Estimated by a model fitted to DFT

Within surrogate r2SCAN+rVV10, I4/mmm TaNi2(001) on F-43m CdTe(111)A (remark: this method failed a lab check: work of separation) is found to have a work of separation of 1.81 J/m².